Estimates for ideal, clean interfaces

ML-predicted r2SCAN+rVV10 run on Hf3Te2(001) [I4/mmm] with a Th(100) [Fm-3m] overlayer finished: separation work = 1.42 J m-2
ML-predicted r2SCAN+rVV10 run on GaAs(110) [F-43m] with a Nd2S3(101) [Pnma] overlayer finished: separation work = 0.54 J m-2
ML-predicted r2SCAN+rVV10 run on P63/mmc Zn(0001) on Cmcm Nb2B3(111) finished: separation work = 2.38 J m-2
ML-predicted r2SCAN+rVV10 run on AuZn(111) [Pm-3m] with an AuSn(0001) [P63/mmc] overlayer finished: separation work = 2.27 J m-2